Surrogate-model predictions

zinc cyanamide (110) [I-42d] with a strontium(10-11) [P63/mmc] overlayer; ML-predicted r²SCAN+rVV10 (remark: this method failed a lab check: work of separation); W_sep 1.12 J/m2
cobalt(10-11) [P63/mmc] with a Zr3Al3C5(0001) [P63/mmc] overlayer; ML-predicted r²SCAN+rVV10; W_sep 3.2 J/m2
P63/mmc Mg(10-10) on Pmmn Ag3Sn(100); ML-predicted r²SCAN+rVV10; W_sep 1.67 J/m2
CaGeN2(110) [I-42d] with a SrSn2As2(0001) [R-3m] overlayer; ML-predicted r²SCAN+rVV10 (remark: this method failed a lab check: work of separation); W_sep 0.59 J/m2
ruthenium(10-11) [P63/mmc] with a titanium ditelluride (0001) [P-3m1] overlayer; ML-predicted r²SCAN+rVV10; W_sep 1.93 J/m2
thorium monotelluride (111) [Pm-3m] with a cobalt digermanide (110) [Cmce] overlayer; ML-predicted r²SCAN+rVV10; W_sep 2.95 J/m2
barium iodide (001) [Pnma] with a titanium dioxide (101) [I41/amd] overlayer; ML-predicted r²SCAN+rVV10; W_sep 0.37 J/m2
chromium(100) [Im-3m] with an yttrium dodecaboride (110) [Fm-3m] overlayer; ML-predicted r²SCAN+rVV10; W_sep 5.27 J/m2
R32 Ni3Se2(10-11) on P41212 Ti5Si4(001); ML-predicted r²SCAN+rVV10; W_sep 2.58 J/m2
chromium(110)–delafossite-structured PtCoO2(11−20) interface; ML-predicted r²SCAN+rVV10 (remark: this method has passed no lab check, and failed one on pairs that react); W_sep 3.91 J/m2
P42/mnm Ti2N(110) on P-3m1 Li2CeP2(0001); ML-predicted r²SCAN+rVV10 (remark: this method failed a lab check: work of separation); W_sep 2.27 J/m2
Ti6O(0001) [P-31c] with a vanadium(111) [Im-3m] overlayer; ML-predicted r²SCAN+rVV10; W_sep 4.38 J/m2
sodium magnesium fluoride (001) [Pnma] with an iron platinum (100) [P4/mmm] overlayer; ML-predicted r²SCAN+rVV10 (remark: this method failed a lab check: work of separation); W_sep 0.74 J/m2
P63/mmc Er(0001) on P-6m2 TaN(10-10); ML-predicted r²SCAN+rVV10; W_sep 3.61 J/m2
Fm-3m Cu(110) on C2/c Ta6S(001); ML-predicted r²SCAN+rVV10; W_sep 4.34 J/m2
Cs2Se3(110) [Cmc21] with a Nb4N5(100) [I4/m] overlayer; ML-predicted r²SCAN+rVV10 (remark: this method failed a lab check: work of separation); W_sep 1.1 J/m2